Machine-learning estimates, not calculations

a LiPb(10-11)/HfO2(010) [Pbca] stack was studied in estimated r2SCAN+rVV10 (remark: this method failed a lab check: work of separation), where its work of separation equals 1.7 J/m².
Within estimated r2SCAN+rVV10, Pnma MgB4(101) on P212121 BeO2H2(001) is found to have a work of separation of 1.3 J/m².
Within estimated r2SCAN+rVV10, an In(001)/MgSiN2(100) stack (remark: this method failed a lab check: work of separation) is found to have a work of separation of 1.1 J/m².
Pm-3m SrHg(110) on Pnma CaTiO3(001) was studied in estimated r2SCAN+rVV10 (remark: this method failed a lab check: work of separation), where its work of separation equals 1.4 J/m².
Within estimated r2SCAN+rVV10, a hexagonal NbN(10-12)/ZrIr3(100) stack is found to have a work of separation of 5.2 J/m².
a Zr(10-10)/NiSi2(111) stack was studied in estimated r2SCAN+rVV10, where its work of separation equals 3.7 J/m².
Within estimated r2SCAN+rVV10, a Zr3AlN(021)/BaS3(001) stack (remark: this method failed a lab check: work of separation) is found to have a work of separation of 3.4 J/m².
Within estimated r2SCAN+rVV10, a Zr5Te6(10-11)/SrF2(110) stack (remark: this method failed a lab check: work of separation) is found to have a work of separation of 0.5 J/m².
a CaTi2O4(001)/Mo(100) stack was studied in estimated r2SCAN+rVV10, where its work of separation equals 2.7 J/m².
a NbRu(110)/V3B4(001) stack was studied in estimated r2SCAN+rVV10, where its work of separation equals 5.3 J/m².
a TbAsO4(110)/CaO2(001) stack was studied in estimated r2SCAN+rVV10, where its work of separation equals 0.9 J/m².
Within estimated r2SCAN+rVV10, a Cs2S(100)/WO3(001) stack is found to have a work of separation of 0.7 J/m².